These calculated values have been blurred a little, so none is exact.

The approximate HSE06 hybrid DFT data give the migration barrier within the (0 0 1) plane for Si$_\text{i}$ diffusion in GaInAs$_{2}$ (P$\bar{4}$m2, No. 115, ordered zinc-blende, q=+2) as 0.49 eV.
Based on approximate r2SCAN (VASP, relaxed, spin orbit: False), the impurity segregation energy from the bulk for In_Si at the a-Ti$_{0.50}$(Si,Ge)0.50/Si$_{0.5}$Ge$_{0.5}$ contact (sample 7, plane 1, site 1, neighbours: 2 Ge, 2 Si) is estimated at -0.59 eV.
Here the energy at the As site in the seventh atomic layer of GaAs relative to the main interface site for the Al$_{0.5}$Ga$_{0.5}$As/GaAs(001) heterostructure with an interfacial As atom replaced by Sb (1.56×10¹⁴ atoms/cm²) is given by approximate r2SCAN meta-GGA as -0.02 eV.
The approximate HSE06 hybrid DFT number for the pairing energy (positive if bound) for neutral pair from neutral constituents of a pair made of a magnesium dopant on a zinc site and a chlorine dopant on an oxygen site in zincite (ZnO) is about 0.23 eV.
Approximate r2SCAN+rVV10 with HSE06 band edges E$_{v}$(HgCdTe$_{2}$) - E$_{v}$(CuI) for P-4m2 HgCdTe2(100) [zincblende (110)] on P63mc CuI(10-10): 0.60 eV.
The predicted free energy of grain boundary segregation for Ta with Hg in solid solution (450 K), using approximate r2SCAN meta-GGA, is about -0.44 eV.
The approximate r2SCAN (Ansatz, unrelaxed) impurity segregation energy from the bulk for selenium incorporated in the film on the silicon site surrounded by 2 titanium and 3 silicon atoms (site 3) in sample 18 of silicon contacted with amorphous Ti$_{0.50}$Si$_{0.50}$ is about -1.5 eV.
For a pair made of interstitial hydrogen and a gallium dopant on a silicon site in alpha-quartz SiO$_{2}$ (P3$_{2}$21, No. 154), the pairing energy (positive if bound) for neutral pair from neutral constituents at the approximate HSE06 hybrid DFT level of theory is about 6.03 eV.
Approximate HSE06 hybrid DFT puts the pairing energy (positive if bound) for neutral pair from neutral constituents for a pair made of a copper dopant on a gallium site and a boron dopant on a gallium site in ZB GaAs at about 0.3 eV.
The entry for diffusion of niobium-site titanium via niobium vacancies in Nb (Im$\bar{3}$m, No. 229, bcc) records the approximate r2SCAN meta-GGA activation energy of the diffusion coefficient as about 2.80 eV.
In approximate r2SCAN meta-GGA, the charge-state transition level (-/2-) referenced to the VBM associated with a pair made of a sulfur vacancy defect and a tantalum dopant on a molybdenum site in 2H-MoS$_{2}$ is about 1.3 eV.
For the E$_{v}$(Al$_{0.8125}$Ga$_{0.1875}$As) - E$_{v}$(Si$_{0.09375}$Ge$_{0.90625}$) for the junction between Ga$_{0.1875}$Al$_{0.8125}$As and Ge$_{0.90625}$Si$_{0.09375}$ (substrate: Ge(110)), the approximate HSE06 with spin–orbit coupling value is about -1.4 eV.
With the approximate PBE0 functional, the charge-state transition level (2+/+) referenced to the VBM for P on Si's site next to a vacancy of Hf in HfSiO4 (I41/amd) (remark: the host may rearrange around P_Si–v_Hf(+2); the host may rearrange around P_Si–v_Hf(+1); P_Si–v_Hf can rearrange into a lower defect) works out to about 1.0 eV.
The approximate HSE06 hybrid DFT functional places the charge-state transition level (-/2-) referenced to the VBM for a pair made of an oxygen vacancy defect and a fluorine dopant on an oxygen site in α-Al$_{2}$O$_{3}$ (remark: F_O–v_O(-2) has rearranged away from the named sites) at about 8.4 eV.
